Surrogate-model predictions

According to ML-estimated r²SCAN+rVV10, a Mo3Si (111)/Ga (001) stack has a work of separation of 3.43 J/m².

According to ML-estimated r²SCAN+rVV10, P63/mmc Zr2InN(0001) on Pm-3m TiRe(111) has a work of separation of 4.51 J/m².

At the ML-estimated r²SCAN+rVV10 level, Cmc21 Bi2SiO5(100) on Pnma PrScO3(100) shows a work of separation of 1.95 J/m².

According to ML-estimated r²SCAN+rVV10, a CsPbCl3 (100)/RbF (100) stack has a work of separation of 0.4 J/m².

At the ML-estimated r²SCAN+rVV10 level, a Cr (110)/Ag2SO4 (011) stack (remark: this method failed a lab check: work of separation) shows a work of separation of 2 J/m².

At the ML-estimated r²SCAN+rVV10 level, Fm-3m HfN(100) on Pnma PdSi(111) shows a work of separation of 2.32 J/m².

At the ML-estimated r²SCAN+rVV10 level, Pm-3m MgAg(100) on Fm-3m Co(100) shows a work of separation of 2.52 J/m².

According to ML-estimated r²SCAN+rVV10, a Cu (111)/HfRu (111) stack has a work of separation of 3.67 J/m².

At the ML-estimated r²SCAN+rVV10 level, 4H-structured SiC (10−10) covered by Ce (001) (remark: this method failed its lab check) shows a work of separation of 3.54 J/m².

According to ML-estimated r²SCAN+rVV10, a Th (100)/Ti3O (0001) stack has a work of separation of 3.04 J/m².

At the ML-estimated r²SCAN+rVV10 level, HfSi (111) covered by CoAl (110) (remark: this method has passed no lab check, and failed one on pairs that react) shows a work of separation of 3.17 J/m².

At the ML-estimated r²SCAN+rVV10 level, Fd-3m HfW2(110) on Fm-3m NiSi2(110) shows a work of separation of 4.33 J/m².